| formula | symmetry | theory | root mean square (RMS) electron velocity on the Fermi surface [×10⁵ m/s] |
|---|---|---|---|
| PrAu3Si7 | No. 167 | ML-r2SCAN | 4.8 |
| NdRuSb | P4/nmm | ML-r2SCAN | 3.7 |
| Zr$_{4}$Ru$_{7}$Ge$_{6}$ | Im$\bar{3}$m | ML-r2SCAN | 2.2 |
| Si$_{2}$Bi$_{6}$TeS$_{3}$ | P2/m | ML-r2SCAN+rVV10 | 6.3 |
| Mg$_{2}$IrPt$_{3}$Ge$_{4}$ | P$\bar{4}$m2 | ML-r2SCAN | 6.8 |
| BaHgBi4 | Pm | ML-r2SCAN+rVV10 | 6.4 |
| ScMn5Ga4 | P-6 | ML-r2SCAN | 2.4 |
| Pt$_{4}$ZrGe$_{3}$ | R$\bar{3}$m | ML-r2SCAN | 5.7 |
| Ba$_{2}$Pb$_{12}$In$_{5}$ | R$\bar{3}$m | ML-r2SCAN | 5.6 |
| Ca$_{7}$Cr$_{8}$Ni$_{13}$Pt | Pmc2$_{1}$ | ML-r2SCAN | 1.5 |
| AcSnSe | Immm | ML-r2SCAN+rVV10 | 7.0 |
| CaY$_{2}$CuAu$_{2}$Sn$_{3}$ | Amm2 | ML-r2SCAN | 5.3 |